1. ordered Mg0.4Cd0.6Se(1110) surface (I-4m2), from the bulk band edges: ML-DFT-HSE06 VBM depth below vacuum 6.46 eV
2. CuF2(111) surface (Pa-3), from the bulk band edges: ML-DFT-r2SCAN VBM depth below vacuum 7.56 eV
3. DyLiSe2(10-11) surface (R-3m), from the bulk band edges: ML-r²SCAN+rVV10 (remark: 4f levels left out) VBM depth below vacuum 5.41 eV
4. BiCuO8W2(001) surface (P-1), from the bulk band edges: ML-DFT-r2SCAN VBM depth below vacuum 4.67 eV
5. CFO3Y(11-21) surface (P-62m), from the bulk band edges: ML-DFT-HSE06 VBM depth below vacuum 8.24 eV
6. ordered Si0.5Ge0.5O2(110) surface (C2/c), from the bulk band edges: ML-DFT-HSE06 VBM depth below vacuum 9.36 eV
7. CuMoO4(010) surface (P-1), from the bulk band edges: ML-DFT-HSE06 VBM depth below vacuum 8.46 eV
8. LiNaO7P2Zn(010) surface (C222_1), from the bulk band edges: ML-DFT-r2SCAN VBM depth below vacuum 7.25 eV
9. NaAuF2 (R-3m), (0001) surface, from the bulk band edges: ML-DFT-HSE06 VBM depth below vacuum 6.54 eV
10. GaO9Ta3(100) surface (Cmc2_1), from the bulk band edges: ML-DFT-HSE06 VBM depth below vacuum 8.81 eV
11. AgNb3O8(20-1) surface (C2/c), from the bulk band edges: ML-r²SCAN+U VBM depth below vacuum 7.27 eV
12. AsCaFMn(102) surface (P4/nmm), from the bulk band edges: ML-DFT-HSE06 VBM depth below vacuum 4.05 eV
13. RbTbTe2(0001) surface (R-3m), from the bulk band edges: ML-r²SCAN+rVV10 (remark: 4f levels left out) VBM depth below vacuum 1.72 eV
14. B2CoO6Sn(10-14) surface (R-3), from the bulk band edges: ML-r²SCAN+U VBM depth below vacuum 7.37 eV
15. AuLa3O2S3(010) surface (C2/m), from the bulk band edges: ML-DFT-r2SCAN VBM depth below vacuum 4.33 eV
16. CdNb2O6(0001) surface (P-31m), from the bulk band edges: ML-DFT-HSE06 VBM depth below vacuum 7.64 eV
17. ordered Al1.5Ga0.5O3(11-23) surface (R-3), from the bulk band edges: ML-DFT-HSE06 VBM depth below vacuum 8.12 eV
18. O5Ti3(101) surface (Cm), from the bulk band edges: ML-DFT-HSE06 VBM depth below vacuum 4.54 eV
19. Gd2GeO5(100) surface (Cmcm), from the bulk band edges: ML-DFT-r2SCAN VBM depth below vacuum 5.64 eV
20. AsCaGdO5(100) surface (C2/c), from the bulk band edges: ML-DFT-r2SCAN VBM depth below vacuum 6.38 eV
21. Ga2O3(011) surface (C2/m), from the bulk band edges: ML-DFT-HSE06 VBM depth below vacuum 9.14 eV
22. TlInS2 (I4cm), (211) surface, from the bulk band edges: ML-DFT-HSE06 VBM depth below vacuum 5.57 eV
23. PbPoS3(11-20) surface (R3c), from the bulk band edges: ML-DFT-HSE06 VBM depth below vacuum 5.63 eV
24. Sr4HfO6 (R-3c), (11-20) surface, from the bulk band edges: ML-DFT-r2SCAN VBM depth below vacuum 4.13 eV